- clathrate-II RbNa2Ge17: ML-r²SCAN cohesive energy per atom 3.46 eV atom⁻¹
- cesium bismuth oxide (Cs3BiO) (P31): ML-r2SCAN+rVV10 cohesive energy per atom 2.55 eV atom⁻¹
- La-Ni-Rh-Sn compound La2Ni3RhSn4 (P-4m2): ML-r²SCAN cohesive energy per atom 4.65 eV atom⁻¹
- rubidium osmium nitride (RbOs2N8) (P-1): ML-r2SCAN+rVV10 cohesive energy per atom 5.03 eV atom⁻¹